The numbers that follow are not calculations or measurements: all are machine-learned estimates of what the specified method would give. Some random noise has been added.

For a pair made of silicon-site bromine and silicon-site indium in zincblende SiGe (ordered alloy phase), surrogate HSE06 gives the binding energy E$_{b}$ (positive = bound) for neutral defects as about 0.80 eV.
The predicted binding energy (positive if they attract) (between neutral defects) for the Ta_i–Al_i center in diamond cubic silicon, using surrogate HSE06, is 1.0 eV.
The total neutral-cluster binding energy that surrogate HSE06 assigns to a dopant-vacancy complex of composition C2BiV in diamond-cubic germanium (Fd-3m) is 2.1 eV.
The Eb for neutral defects (> 0 is attractive) that surrogate HSE06 assigns to the Ru_Ge–Sb_Si center in zinc-blende Si₀.₅Ge₀.₅ (ordered alloy) is 1.3 eV.
Within surrogate HSE06, the binding energy (positive if they attract) (between neutral defects) for Mn on the Ge site next to O on the Si site in zinc-blende GeSi (chemically ordered alloy) comes to about 2.24 eV.
In the surrogate HSE06 description of interstitial Ta next to interstitial Ti in diamond cubic Si (Fd-3m), the association energy (positive means attraction) for neutral pair from neutral constituents is about 1.0 eV.
We report the surrogate HSE06 binding energy of the complex (neutral defects, > 0 is attractive) for a Ba-on-Si substitution paired with a Ru-on-Si substitution (BaSi–RuSi) in zinc-blende SiGe (F-43m, chemically ordered alloy) as 1.1 eV.
Going by surrogate HSE06, the binding energy (positive if they attract) (between neutral defects) for Ru on Si's site next to interstitial Nb in zinc-blende SiGe (F-43m, an ordered alloy) should be about 1.8 eV.
In the surrogate HSE06 description of the Sc–Y complex (Sc<sub>i</sub>–Y<sub>Ge</sub>) in zinc-blende SiGe (compositionally ordered alloy), the pairing energy (neutral pair from neutral constituents, positive = bound) is 2.61 eV.
The surrogate HSE06 data give the capture energy (drop in energy on adding one neutral interstitial to the neutral cluster) for a cluster of two Te substituted next to a vacancy in Si-I after capturing a single Ti interstitial as 1.6 eV.
Evaluating the interstitial-to-cluster binding energy for C at an interstitial site held at a dopant-vacancy complex of composition P3V in diamond cubic Si (Fd-3m) (remark: all defects neutral) with surrogate HSE06 gives 2.51 eV.
Q: What is the surrogate HSE06 total binding energy (neutral cluster relative to all its separate neutral parts, positive if bound) for a vacant site bordered by two Be and two Ga in substitutional positions in Ge (germanium)? A: 1.9 eV.
With the surrogate HSE06 functional, the binding energy of the added interstitial for the complex formed when the vanadium interstitial joins a vacancy decorated with three Sb on adjacent substitutional sites in diamond cubic silicon (Fd-3m) (remark: all defects neutral) works out to 2.0 eV.
The surrogate HSE06 data give the complex binding energy for neutral pair from neutral constituents (> 0 is attractive) for the selenium–tungsten complex (Se(Si)–W(i)) in silicon as 0.37 eV.
